## TiC(100) contact to single-layer HfSe₂
ML-r²SCAN+rVV10 with HSE06 band edges results
remark: this method failed a lab check
n-type Schottky barrier height: 0.24 eV

## IrO₂(110) contact to single-layer α-In₂Se₃ (tetrahedral In down)
ML-r²SCAN+rVV10 with HSE06 band edges results
remark: this method failed a lab check
n-type Schottky barrier height: 0.74 eV

## Al(100) contact to single-layer GaS
ML-r²SCAN+rVV10 with HSE06 band edges results
remark: this method failed a lab check
n-type Schottky barrier height: 0.84 eV

## Tl(0001) contact to single-layer PbI₂
ML-r²SCAN+rVV10 with HSE06 band edges results
remark: this method failed a lab check
n-type Schottky barrier height: -0.43 eV

## TaSe₂ contact to single-layer WSe₂
ML-r²SCAN+rVV10 with HSE06 band edges results
remark: this method failed a lab check
n-type Schottky barrier height: 1.82 eV

## Pb(110) contact to single-layer GaS
ML-r²SCAN+rVV10 with HSE06 band edges results
remark: this method failed a lab check
n-type Schottky barrier height: 0.42 eV

## monolayer PdSe2 on TiN(100)
ML-r²SCAN+rVV10 with HSE06 band edges results
remark: this method failed a lab check
n-type Schottky barrier height: 0.66 eV

## VSe₂ contact to single-layer ZrS₂
ML-r²SCAN+rVV10 with HSE06 band edges results
remark: this method failed a lab check
n-type Schottky barrier height: 0.34 eV

## Ru(10-11) contact to single-layer WSi₂N₄
ML-r²SCAN+rVV10 with HSE06 band edges results
remark: this method failed a lab check
n-type Schottky barrier height: 0.61 eV

## Ni(110) contact to single-layer GeS
ML-r²SCAN+rVV10 with HSE06 band edges results
remark: this method failed a lab check
n-type Schottky barrier height: 1.02 eV

## Ag(110) contact to single-layer ZrS₃
ML-r²SCAN+rVV10 with HSE06 band edges results
remark: this method failed a lab check
n-type Schottky barrier height: 0.05 eV

## Re(0001) contact to single-layer SnS₂
ML-r²SCAN+rVV10 with HSE06 band edges results
remark: this method failed a lab check
n-type Schottky barrier height: 0.83 eV

## monolayer SnSe2 on PtTe
ML-r²SCAN+rVV10 with HSE06 band edges results
remark: this method failed a lab check
n-type Schottky barrier height: 0.17 eV

## Ag(100) contact to single-layer WSSe (Se side down)
ML-r²SCAN+rVV10 with HSE06 band edges results
remark: this method failed a lab check
n-type Schottky barrier height: 0.76 eV

## TaC(100) contact to single-layer BiOBr
ML-r²SCAN+rVV10 with HSE06 band edges results
remark: this method failed a lab check
n-type Schottky barrier height: -0.59 eV

## Ta(110) contact to single-layer Sb₂Te₃
ML-r²SCAN+rVV10 with HSE06 band edges results
remark: this method failed a lab check
n-type Schottky barrier height: -0.10 eV